formula	space group	case	functional	result
Th8Co3RhSe4	#166	Co and Rh on each other's sites, charge: 0	ML-r²SCAN+rVV10	site-exchange energy for two neighboring atoms -0.12 eV
Cu2MnHfS4	#7	-	ML-r²SCAN and r²SCAN+rVV10	optical permittivity ε_opt 8.2
Cu2SiSe3 (100) surface	#36	-	ML-RPBE	DFT-RPBE adsorption energy E_ads of H 1.20 eV
VLi9Ta2	#123	-	ML-r2SCAN	formation energy from the elements 0.21 eV/atom